Machine-learning estimates, not calculations

Q: What does surrogate r2SCAN+rVV10 give for hexagonal NbAu2 (11-20)/cubic perovskite strontium manganite (100) (remark: this method failed a lab check: work of separation)?
A: The work of separation W_sep is 3.11 J/m².

Task: estimate the surrogate r2SCAN+rVV10 result for FeB-type zirconium monogermanide (110)/tetragonal BST50 (100) [perovskite (110)] (remark: this method failed a lab check: work of separation).
Answer: work of separation W_sep 1.99 J/m²

Q: What does surrogate r2SCAN+rVV10 give for Im-3m Ta(110) on Fm-3m LaMg3(111)?
A: The work of separation W_sep is 2.52 J/m².

Q: What does surrogate r2SCAN+rVV10 give for tetragonal TiGa3 (101)/cubic gallium antimonide (110) (remark: this method failed a lab check: work of separation)?
A: The work of separation W_sep is 1.5 J/m².

Q: What does surrogate r2SCAN+rVV10 give for thorium dioxide (110) (fluorite structure) with a strontium (111) overlayer (remark: this method failed a lab check: a work of adhesion's change between two substrates)?
A: The work of separation W_sep is 0.9 J/m².

Task: estimate the surrogate r2SCAN+rVV10 result for Fm-3m Fe3Al(100) on Pm-3m PbTiO3(110) (remark: this method failed a lab check: work of separation).
Answer: work of separation W_sep 2.28 J/m²

Task: estimate the surrogate r2SCAN+rVV10 result for tetragonal niobium arsenide (001)/monoclinic Ir4Si5 (100).
Answer: work of separation W_sep 3.73 J/m²

Q: What does surrogate r2SCAN+rVV10 give for cubic Laves phase LuIr2 (111)/cubic LaRu2 (111)?
A: The work of separation W_sep is 4.04 J/m².

Task: estimate the surrogate r2SCAN+rVV10 result for A15 Nb3Te (100)/tetragonal SrTiN2 (001) (remark: this method failed a lab check: work of separation).
Answer: work of separation W_sep 1.8 J/m²

Task: estimate the surrogate r2SCAN+rVV10 result for cubic Mo3Ga (110)/monoclinic hafnium oxide (10-1) (remark: this method failed a lab check: work of separation).
Answer: work of separation W_sep 2.42 J/m²

Q: What does surrogate r2SCAN+rVV10 give for cubic ZrRh3 (111)/MgCu2-type ScNi2 (111)?
A: The work of separation W_sep is 4.45 J/m².

Task: estimate the surrogate r2SCAN+rVV10 result for Fm-3m LuS(100) on Fm-3m NaCl(100) (remark: this method failed a lab check: work of separation).
Answer: work of separation W_sep 0.93 J/m²